Estimates, from a fitted model

ML-estimated thermal conductivity [W/(m K)]
Ce0.85Dy0.15Fe4Sb12: 1.77
BaSrMgP2 (Cmc21): 1.41
K2VH4 (I4/mmm): 2.83
TmIO4: 1.52
CuS2O6I2: 1.92
LaNa3As2: 1.76
Ho3PrS6: 1.49
Fe0.9Co0.1B: 15.4